README: all listed values are machine-learned estimates of what the stated method would give and should not be cited as calculations or measurements. Some random noise has been added.

Q: What is the ML-predicted r²SCAN segregation energy (final minus initial energy as the dopant leaves the semiconductor interior for the best interface site) for the V₃Ge/Si (001) interface with F at an interstitial site (remark: an idealized interface)? A: -1.3 eV.
With exchange and correlation described by ML-predicted r²SCAN, the bulk-to-interface transfer energy (dopant energy at the best interface site minus that in the semiconductor) for As occupying one Ge site at the Ge (110) face beneath a layer of ScSi (CrB type) (remark: an idealized interface) is about -1.4 eV.
In this work, the interfacial segregation energy (energy at the preferred interface site, taking the semiconductor interior as zero) for the Cu/Ge (110) interface with the Te-on-Ge substitution (remark: an idealized interface) at the ML-predicted r²SCAN level is -1.8 eV.
Within the ML-predicted r²SCAN approximation, the dopant segregation energy (positive if the dopant prefers the semiconductor interior to every interface site) for Al at an interstitial site at the interface of Si (001) with an overlayer of CaO (remark: an idealized interface; a learned potential made the glass) takes the value -0.5 eV.
Within ML-predicted r²SCAN, the best-site segregation energy for B on the Si sublattice at the junction of Ir and SiGe (110) (remark: an idealized interface) comes to -1.06 eV.
At the ML-predicted r²SCAN level, the segregation energy (minimum dopant energy over interface sites minus its energy within the semiconductor) for an interstitial Ta atom at the interface between Ta₀.₆Si₀.₄O₂.₃ and Si (001) (remark: an idealized interface; a learned potential made the glass) is 0.0 eV.
[ML-predicted r²SCAN] The interfacial segregation energy (energy at the preferred interface site, taking the semiconductor interior as zero) for the AuAl₂/Si (001) heterointerface hosting substitutional Bi on the Si site (remark: an idealized interface) is -1.4 eV.
For one Nb atom in an interstitial position in the interfacial region of La (fcc)/Si (110) (remark: an idealized interface), the ML-predicted r²SCAN segregation energy (best interface site versus semiconductor bulk, negative values favour pile-up) is -1.7 eV.
Using ML-predicted r²SCAN, we find that the interface segregation energy (lowest-energy interface site minus semiconductor bulk site) for an interface between Al and Si (111) containing an extra Ru atom between lattice sites (remark: an idealized interface) is -2.9 eV.
Going by ML-predicted r²SCAN, the interfacial segregation energy for B on a host lattice site at the plane of contact between RhGa and Si (111) (remark: an idealized interface) should be about -0.55 eV.
When P substituting for Ge placed at the Pt-on-Ge (111) interface (remark: an idealized interface) is treated with ML-predicted r²SCAN, the segregation energy (minimum dopant energy over interface sites minus its energy within the semiconductor) is -1.6 eV.
Evaluating the interfacial dopant segregation energy for a single Co interstitial at the buried interface of YZn₃-covered Si (110) (remark: an idealized interface) with ML-predicted r²SCAN gives about -1.6 eV.
Note that the ML-predicted r²SCAN dopant segregation energy (positive if the dopant prefers the semiconductor interior to every interface site) for the Ga_Si substitutional defect at the interface that SiGe (001) forms with Ag (remark: an idealized interface) is -0.5 eV.
System: the HfRh₃/Si (110) heterointerface hosting an extra C atom between lattice sites (remark: an idealized interface); functional: ML-predicted r²SCAN; interface segregation energy (lowest-energy interface site minus semiconductor bulk site): -1.6 eV.
Modelling Be occupying one Si site at the plane of contact between Ti₂Pd₃ and SiGe (110) (remark: an idealized interface) with ML-predicted r²SCAN, one finds that the segregation energy (dopant energy at the best interface site minus that inside the semiconductor) is -1.3 eV.
For Zn substituting for Si at the boundary between SiGe (110) and a film of Y₃Si₅ (remark: an idealized interface), the best-site segregation energy (interface minus semiconductor interior) expected from ML-predicted r²SCAN is -0.81 eV.
With the ML-predicted r²SCAN functional, the segregation energy (minimum dopant energy over interface sites minus its energy within the semiconductor) for a substitutional Al atom placed at the Ni₃Ge-on-Si (111) interface (remark: an idealized interface) works out to about -1.2 eV.
Property: segregation energy (minimum dopant energy over interface sites minus its energy within the semiconductor); system: interstitial O in the interfacial region of La/Si (111) (remark: an idealized interface); ML-predicted r²SCAN value: -1.8 eV.
